Approximate values: calculated results with some random noise added.

For reference, the approximate DFT (r2SCAN) unrelaxed work of separation for a crystalline Hf$_{3}$TaN$_{4}$ gate on a-HfO$_{2}$, with 2 interfacial O atoms per nm² (remark: a learned potential made the glass) is 4.13 J/m².
Checked the approximate r²SCAN+rVV10 with HSE06 band edges electron barrier for KN$_{3}$(112) [I4/mcm] covered by ScAl$_{3}$(100) [Pm$\bar{3}$m] (remark: this method failed a lab check: a barrier's change between two metals on one substrate) and got 1.3 eV.
Our approximate r²SCAN+rVV10 estimate of the work of separation for Fm-3m NiSi2(111) on Pnma SrZnO2(001) (remark: this method failed a lab check: work of separation) is 1.2 J/m².
System: Cd(0001) on B2O3(01−11) (trigonal boria structure) (remark: this method failed a lab check: a work of adhesion's change between two substrates); functional: approximate r²SCAN+rVV10; work of separation: about 0.1 J/m².
In approximate hybrid DFT (HSE06), the binding energy (positive if they attract) (between neutral defects) associated with Ba on Hf's site next to Ca on Hf's site in monoclinic HfO2 (P21/c) (remark: the host may rearrange around Ba_Hf–Ca_Hf(0); the host may rearrange around Ba_Hf(0); the host may rearrange around Ca_Hf(0)) is 2.23 eV.
